Estimated by a model fitted to DFT

When the O-on-Zr substitution immediately neighbouring substitutional C on the O site in monoclinic ZrO2 is calculated with ML-HSE06, the neutral complex dissociation energy is 4.71 eV. We ran ML-HSE06 on Sr substituting for Hf adjacent to the Na-on-Hf substitution in polar orthorhombic HfO2 (Pca21) and found that its complex binding energy, Na_Hf(-3) + Sr_Hf(-2) → Na_Hf–Sr_Hf(-5) is -0.81 eV. When interstitial O paired with the C-on-Ga substitution at nearest-neighbour distance in wurtzite GaN (P63mc) is calculated with estimated HSE06, the binding energy (attraction positive) for C_Ga(+2) + O_i(+1) → C_Ga–O_i(+3) is 1.25 eV. We ran surrogate HSE06 on the Sb-on-Si substitution in the first coordination shell of the Bi-on-Si substitution in 4H-SiC and found that its neutral complex dissociation energy is 1.21 eV. We ran ML-HSE06 on substitutional Ti on the Ga sublattice paired with a H atom at an interstitial site in β-Ga2O3 (C2/m) and found that its binding energy (positive if they attract) (between neutral defects) is 0.02 eV. We ran ML-estimated HSE06 on P on Si's site next to interstitial Li in α-quartz SiO2 (P3221) and found that its charge-neutral pair binding energy is 3.88 eV. We ran surrogate HSE06 on the P_C-Zn_C pair in diamond and found that its binding energy (attraction positive) for P_C(+1) + Zn_C(0) → P_C–Zn_C(+1) is 1.09 eV. We ran ML-predicted HSE06 on La on Al's site next to Y on Al's site in wurtzite AlN and found that its binding energy of the pair in charge state +2 is -0.03 eV. We ran ML-estimated HSE06 on germanium substituting for silicon next to a nickel interstitial in diamond cubic Si (Fd-3m) and found that its binding energy of the complex formed via Ge_Si(0) + Ni_i(0) → Ge_Si–Ni_i(0) is -0.07 eV. When Mn occupying one Si site as a nearest neighbour of Sn at a site normally held by Si in beta-Si3N4 is calculated with ML-estimated HSE06, the pair binding energy for a Fermi level at the conduction band's bottom is -1.36 eV. We ran ML-estimated HSE06 on the B_Ga-Ti_Ga pair in cubic GaAs and found that its charge-neutral pair binding energy is 0.04 eV. When a single S atom replacing Ge and Li at an interstitial site on neighbouring sites in diamond-cubic Ge (Fd-3m) is calculated with surrogate HSE06, the binding energy when E_F lies at mid-gap is 0.53 eV.